Formula & Symmetry & Theory & Estimated band gap Eg [eV] \\
\hline
Ta4AuSnC2 & P-6m2 & ML-DFT (r2SCAN) & 0.00 \\